Estimated by a model fitted to DFT

A Lu_Hf substitution paired with strontium at a hafnium site in polar orthorhombic HfO2 was studied in estimated HSE06, where its charge-conserving binding energy for Lu_Hf(-1) + Sr_Hf(0) → Lu_Hf–Sr_Hf(-1) equals 0.22 eV.
C on La's site next to N on O's site in A-type La2O3 was studied in ML-HSE06, where its binding energy associated with C_La(-5) + N_O(-1) → C_La–N_O(-6) equals -0.25 eV.
Within estimated HSE06, the Sb-on-C substitution and the Sb-on-C substitution side by side in diamond (C) is found to have a neutral complex dissociation energy of -2.21 eV.
Within estimated HSE06, the Sn_Al-Ti_Al complex in wurtzite AlN (remark: shallow levels aren't counted) is found to have a +1/0 charge-state transition energy above the VBM of 4.14 eV.
Mobile interstitial Sn in charge state +4 in CdTe (zinc-blende) was studied in estimated HSE06, where its long-range migration barrier equals 1.3 eV.
Within ML-HSE06, a complex of F on the N site and a H interstitial in cubic BN (remark: shallow levels aren't counted) is found to have a +3/+1 thermodynamic level (from VBM) of 1.2 eV.
Within ML-HSE06, C on N's site next to Si on N's site in wurtzite GaN (space group P63mc) (remark: shallow levels aren't counted) is found to have an energy of the 0/-1 transition above the valence band top of 2 eV.
Within ML-HSE06, a complex of an As_O substitution and a Sr_Ti substitution in anatase TiO2 (space group I41/amd) is found to have an energy lowering upon pairing, As_O(+7) + Sr_Ti(-2) → As_O–Sr_Ti(+5) of 1.96 eV.
A complex of a single N atom replacing S and a vacant Zn site at nearest-neighbour separation in zinc-blende ZnS was studied in ML-estimated HSE06, where its binding energy with the Fermi level at mid-gap equals -0.92 eV.
Within estimated HSE06, I replacing an O atom paired with a vacant O site in alpha-quartz SiO2 (space group P3221) (remark: shallow levels aren't counted) is found to have a E(+3/+1) − E_VBM of 1.73 eV.
P on Ga's site next to interstitial Fe in beta-Ga2O3 (space group C2/m) was studied in ML-HSE06 (remark: shallow levels aren't counted), where its ε(+4/+3) referenced to the valence band edge equals 1.64 eV.
Within ML-HSE06, the Li-on-Al substitution with the Sn_Al substitutional defect as its nearest neighbour in α-Al2O3 is found to have a binding energy (positive if they attract) (between neutral defects) of 5.56 eV.